Surrogate-model predictions

* LaMg(111)/ZrIr3(100): surrogate r2SCAN+rVV10 separation work 4 J m⁻²
* CuTe(001)/GaP(100): surrogate r2SCAN+rVV10 (remark: this method failed a lab check: work of separation) separation work 0.3 J m⁻²
* V-terminated SrVO3(001) covered by Be(0001): surrogate r2SCAN+rVV10 (remark: this method has passed no lab check, and failed one on pairs that react) ideal work of separation (W_sep) 1.6 J m⁻²
* cubic GeTe(111)/SrO(100): surrogate r2SCAN+rVV10 separation work 0.7 J m⁻²
* HfN(100)/W2C(010): surrogate r2SCAN+rVV10 separation work 3.5 J m⁻²
* DyNiSb(100)/CuAlTe2(001): surrogate r2SCAN+rVV10 separation work 1.9 J m⁻²
* ScVO4(110)/MgTa2O6(100): surrogate r2SCAN+rVV10 separation work 2 J m⁻²
* Cu3Ge(100)/bcc W(110): surrogate r2SCAN+rVV10 separation work 3.9 J m⁻²
* Cmcm ScGe2(021) on F-43m ZnSe(110): surrogate r2SCAN+rVV10 (remark: this method failed a lab check: work of separation) separation work 1 J m⁻²
* LiGaO2(010) covered by NiAl(110): surrogate r2SCAN+rVV10 (remark: this method failed a lab check: a work of adhesion's change between two substrates) ideal work of separation (W_sep) 1.6 J m⁻²
* IrO2(101)/NdHg(111): surrogate r2SCAN+rVV10 separation work 4.1 J m⁻²
* WN(10-10)/ZnFe2O4(100): surrogate r2SCAN+rVV10 (remark: this method failed a lab check: work of separation) separation work 2 J m⁻²